Task: estimate the ML-DFT-r2SCAN result for the Be3Pt–a-Al2O3 interface (remark: a learned potential made the glass; this method failed a lab check).
Answer: effective work function 3.94 eV

Task: estimate the ML-r2SCAN+rVV10 result for Ba11InSb9 in Iba2, orthorhombic (at T = 300 K).
Answer: isotopically pure κph 0.80 W/m-K